Estimated by a model fitted to DFT

fluorite CaF2, complex of Lu in place of one Ca atom and substitutional Mn on the Ca sublattice by surrogate HSE06 => neutral-state association energy 2.4 eV
monoclinic HfO2 (P21/c), nearest-neighbor pair of interstitial lithium and yttrium at a hafnium site by ML-HSE06 => binding energy when E_F lies at mid-gap 0.32 eV
wurtzite BeO (P63mc), As on O's site next to interstitial Na by ML-predicted HSE06 => binding energy (positive if they attract) (As_O(+3) + Na_i(+1) → As_O–Na_i(+4)) -1.41 eV
zinc-blende InP, complex of a Cd_In substitution and Ga on the P site by ML-predicted HSE06 => binding energy (positive if they attract) (Cd_In(-1) + Ga_P(+1) → Cd_In–Ga_P(0)) 0.77 eV
diamond cubic Si (Fd-3m), Al on Si's site next to a vacancy of Si by ML-HSE06 => binding energy for all-neutral constituents 1.76 eV
Hf0.5Zr0.5O2 in hafnia's polar orthorhombic form, with Hf and Zr in alternate (001) planes, 1NN complex of an interstitial Cr atom with substitutional Sb on the Hf site by ML-estimated HSE06 => pair binding energy (Sb_Hf(+1) + Cr_i(+4) → Sb_Hf–Cr_i(+5)) -0.28 eV
zircon, ZrSiO4, Al_Si-Be_Zr pair by estimated HSE06 => binding energy of the complex formed via Al_Si(-1) + Be_Zr(0) → Al_Si–Be_Zr(-1) 0.9 eV
bixbyite Sc2O3, Ga in place of one Sc atom next to a K atom occupying a Sc site by ML-estimated HSE06 => binding energy associated with Ga_Sc(0) + K_Sc(+1) → Ga_Sc–K_Sc(+1) 1.07 eV